Ni(111) on Ga2O3(100) (β-gallia structure)
functional: ML-r2SCAN+rVV10
remark: this method failed a lab check
W_sep: 1.05 J/m^2

Ga(010) in contact with Nb-ended Nb₂AlC(0001)
functional: ML-r2SCAN+rVV10
remark: this method failed a lab check
W_sep: 3.70 J/m^2

Pd(111) in contact with Mo₂N(101)
functional: ML-r2SCAN+rVV10
remark: this method failed a lab check
W_sep: 3.55 J/m^2

Ir(001) on MoSi2(110) (molybdenum disilicide structure)
functional: ML-r2SCAN+rVV10
remark: this method failed a lab check
W_sep: 5.47 J/m^2

Os(0001) in contact with Ta₂O₅(111)
functional: ML-r2SCAN+rVV10
remark: this method failed a lab check
W_sep: 1.42 J/m^2

Co(0001) in contact with TeO₂(100)
functional: ML-r2SCAN+rVV10
remark: this method failed a lab check
W_sep: 1.10 J/m^2

Pd(001) on SnO2(110) (rutile structure)
functional: ML-r2SCAN+rVV10
remark: this method failed a lab check
W_sep: 1.70 J/m^2

RuAl(110) in contact with α-silicon nitride-structured Si₃N₄(101̄0)
functional: ML-r2SCAN+rVV10
remark: this method failed a lab check
W_sep: 2.67 J/m^2